| Formula | Symmetry | Functional | Smallest principal Drude plasma energy ħω_p [eV] |
|---|---|---|---|
| Zr18Al2PtC3 | R3m | ML-DFT (r2SCAN) | 1.55 |
| BaNi5Ag5Sb2 | P-6m2 | ML-DFT (r2SCAN) | 2.48 |
| GaNiCu2Al4 | R-3m | ML-DFT (r2SCAN) | 5.73 |
| Ca4Ag2Al | R-3m | ML-DFT (r2SCAN) | 2.97 |
| Hf8GaPdPtN | P4/mmm | ML-DFT (r2SCAN) | 2.20 |
| Ir5Al | P-1 | ML-DFT (r2SCAN) | 3.20 |
| Al2Zn12Ag10B9 | Cmm2 | ML-DFT (r2SCAN) | 2.74 |
| Ta3Ru4Mg | P4/mmm | ML-DFT (r2SCAN) | 2.55 |
| Nb2Al3Mo3 | Immm | ML-DFT (r2SCAN) | 2.94 |
| LaMg6Pt6 | Immm | ML-DFT (r2SCAN) | 3.31 |
| AlBiRuRh4 | P4/mmm | ML-DFT (r2SCAN) | 3.11 |
| La4Al2S | C2/m | ML-DFT (r2SCAN) | 1.89 |